Surrogate-model predictions

P6/mmm HfB2(10-11) on Fm-3m HfO2(110) by surrogate r²SCAN+rVV10 (remark: this method failed a lab check: work of separation) -> ideal work of separation (W$_{sep}$) 2.03 J/m^2
P2$_{1}$ HfZrO$_{4}$(001) [ferroelectric hafnia (100)] covered by Fm$\bar{3}$m ScS(100) by surrogate r²SCAN+rVV10 (remark: this method failed a lab check: work of separation) -> ideal work of separation (W$_{sep}$) 1.92 J/m^2
R$\bar{3}$m HgIn(10$\bar{1}$4) covered by Fm$\bar{3}$m Au(110) by surrogate r²SCAN+rVV10 -> ideal work of separation (W$_{sep}$) 2 J/m^2
Ibam SiS$_{2}$(010) covered by P$\bar{6}$m2 ZrTe(10$\bar{1}$1) by surrogate r²SCAN+rVV10 (remark: this method failed a lab check: work of separation) -> ideal work of separation (W$_{sep}$) 0.96 J/m^2
Pna2$_{1}$ BiInO$_{3}$(100) covered by Fm$\bar{3}$m Co$_{2}$FeAl(100) by surrogate r²SCAN+rVV10 (remark: this method failed a lab check: work of separation) -> ideal work of separation (W$_{sep}$) 2.26 J/m^2
RuAl(110) coating on Nb$_{2}$O$_{5}$(100) by surrogate r²SCAN+rVV10 (remark: this method failed a lab check: a work of adhesion's change between two substrates) -> separation work 1.49 J/m^2
Fddd Sc$_{2}$Te$_{3}$(001) covered by Fm$\bar{3}$m Xe(100) by surrogate r²SCAN+rVV10 -> ideal work of separation (W$_{sep}$) 0.17 J/m^2
I$\bar{4}$ Ni$_{3}$P(110) covered by Fm$\bar{3}$m La(110) by surrogate r²SCAN+rVV10 -> ideal work of separation (W$_{sep}$) 2.86 J/m^2